orthorhombic YCo2O2 (Immm)
functional: ML-r²SCAN
Im ε_inter at ħω = 2 eV: 10